Machine-learning estimates, not calculations

CuAu(101) on MgSiN2(100) (β-NaFeO2 structure) / surrogate r2SCAN+rVV10 (remark: this method failed its lab check) / work of separation 1.6 J/m²
MgCu$_2$(111) [Fd-3m]/CoGa$_3$(111) [P4$_2$/mnm] / surrogate r2SCAN+rVV10 / work of separation 2.5 J/m²
Cr$_2$AlC(0001) [P6$_3$/mmc]/CrB(021) [Cmcm] / surrogate r2SCAN+rVV10 / work of separation 6.3 J/m²
Sr(10-10) [P6$_3$/mmc]/Nb$_4$AlC$_3$(0001) [P6$_3$/mmc] / surrogate r2SCAN+rVV10 / work of separation 1.9 J/m²
P-3m1 PtSe2(0001) on I41/a CaZnF4(112) / surrogate r2SCAN+rVV10 (remark: this method failed a lab check: work of separation) / work of separation 0.4 J/m²
Tb(0001) [P6$_3$/mmc]/Pd$_2$Si(0001) [P-62m] / surrogate r2SCAN+rVV10 / work of separation 3.8 J/m²
Ni$_2$B(110) [I4/mcm]/KCuO$_2$(010) [Cmcm] / surrogate r2SCAN+rVV10 (remark: this method failed a lab check: work of separation) / work of separation 0.4 J/m²
Pt$_2$Ge(10-10) [P-62m]/TiC(100) [Fm-3m] / surrogate r2SCAN+rVV10 / work of separation 3 J/m²
I4/mmm Pa(110) on P-6m2 TaN(10-10) / surrogate r2SCAN+rVV10 / work of separation 4.1 J/m²
DyH$_2$(111) [Fm-3m]/Ir$_4$Si$_5$(100) [P2$_1$/m] / surrogate r2SCAN+rVV10 / work of separation 2.4 J/m²
Re(0001) on WB(112) (α-MoB structure) / surrogate r2SCAN+rVV10 (remark: this method has passed no lab check, and failed one on pairs that react) / work of separation 5 J/m²
Ti$_3$AlN(100) [Pm-3m]/Li$_3$PO$_4$(101) [Pnma] / surrogate r2SCAN+rVV10 (remark: this method failed a lab check: work of separation) / work of separation 0.9 J/m²
RbH(100) [Fm-3m]/LaOS(201) [Cmce] / surrogate r2SCAN+rVV10 / work of separation 0.6 J/m²
P4/mmm TiAl(001) on P-6m2 TaN(10-10) / surrogate r2SCAN+rVV10 / work of separation 5.4 J/m²
Pm-3m PdCu3(100) on P6/mmm YCu5(0001) / surrogate r2SCAN+rVV10 / work of separation 3.7 J/m²
Nb$_3$Se$_4$(11-20) [P6$_3$/m]/Ni$_3$Si(100) [Pm-3m] / surrogate r2SCAN+rVV10 / work of separation 2.1 J/m²
Al(111) [Fm-3m]/CsS(010) [Immm] / surrogate r2SCAN+rVV10 (remark: this method failed a lab check: work of separation) / work of separation 0.8 J/m²
Ti(0001) [P6$_3$/mmc]/Ir$_3$Si$_4$(100) [Pnma] / surrogate r2SCAN+rVV10 / work of separation 4.4 J/m²
In(001) [I4/mmm]/OsSb$_2$(110) [Pnnm] / surrogate r2SCAN+rVV10 (remark: this method failed a lab check: work of separation) / work of separation 1.4 J/m²
Be(0001) [P6$_3$/mmc]/V$_3$B$_4$(110) [Immm] / surrogate r2SCAN+rVV10 / work of separation 3.5 J/m²
Te(10-10) [P3$_1$21]/SrS$_2$(100) [I4/mcm] / surrogate r2SCAN+rVV10 / work of separation 0.4 J/m²
I-4 Ni3P(110) on C2/m Zn2V2O7(021) / surrogate r2SCAN+rVV10 (remark: this method failed a lab check: work of separation) / work of separation 0.8 J/m²
TiGe$_2$(001) [Fddd]/InS(010) [Pnnm] / surrogate r2SCAN+rVV10 (remark: this method failed a lab check: work of separation) / work of separation 1.4 J/m²
Ti$_3$O(0001) [P-31c]/NbAs(001) [I4$_1$md] / surrogate r2SCAN+rVV10 / work of separation 4.7 J/m²
Pnma ZrGe(110) on Fm-3m HgF2(100) / surrogate r2SCAN+rVV10 (remark: this method failed a lab check: work of separation) / work of separation 3.5 J/m²
Zr$_5$Te$_4$(110) [I4/m]/Si$_3$Ge(110) [P-4m2] [diamond structure (100)] / surrogate r2SCAN+rVV10 (remark: this method failed a lab check: work of separation) / work of separation 1.3 J/m²
SrTiO$_3$(110) [Pm-3m]/CaGeN$_2$(110) [I-42d] / surrogate r2SCAN+rVV10 / work of separation 1.2 J/m²
Ti$_2$GaC(0001) [P6$_3$/mmc]/PbTe(110) [Fm-3m] / surrogate r2SCAN+rVV10 (remark: this method failed a lab check: work of separation) / work of separation 2.1 J/m²
Hf$_5$Ge$_3$(0001) [P6$_3$/mcm]/NiSb$_2$(010) [Pnnm] / surrogate r2SCAN+rVV10 / work of separation 2.6 J/m²
TaSi$_2$(10-10) [P6$_4$22]/SiO$_2$(001) [I-42d] / surrogate r2SCAN+rVV10 (remark: this method failed a lab check: work of separation) / work of separation 2.2 J/m²
Ni$_3$Se$_2$(01-12) [R32]/Te$_2$O$_5$(001) [P2$_1$] / surrogate r2SCAN+rVV10 (remark: this method failed a lab check: work of separation) / work of separation 0.5 J/m²
Fddd TiGe2(010) on Pm-3m SrTl(111) / surrogate r2SCAN+rVV10 / work of separation 1.5 J/m²